| Crystal | Symmetry | Functional | Result |
|---|---|---|---|
| Au3Sn12Cu10Sc4 | P-3, #147 | ML-r2SCAN | lowest plasma frequency 2.7 eV |
| Ni3Al12TaN13 | Fmmm, #69 | ML-r2SCAN | cohesive energy with spin-orbit coupling 5.6 eV/atom |